ML estimates for known or invented materials

compound	space group	system	functional	remark	result
Sc5Sn3/SiGe(110) Schottky contact	-	-	ML-r²SCAN with HSE06 band edges	this method failed a lab check	electron barrier height 0.50 eV
NaMgAlP2	P3m1	temperature: 300	ML-DFT-r2SCAN	-	direction-averaged phonon thermal conductivity of the isotopically pure crystal at 300 K from the Boltzmann transport equation with r2SCAN 4.7 W/(m·K)